Rough figures, taken from calculations and perturbed at random

Task: estimate the approximate HSE06 result for one N atom in place of a host B atom in the first coordination shell of the N-on-B substitution in h-BN (remark: the host may rearrange around N_B–N_B(-1)).
Answer: thermodynamic 0/-1 level above the valence band 4.76 eV

Task: estimate the approximate HSE06 result for an extra, interstitial hydrogen atom beside germanium in place of one carbon atom in C (Fd-3m) (remark: Ge_C–H_i(0) is lower with its parts further apart).
Answer: +1/0 ionization level above the VBM 2.2 eV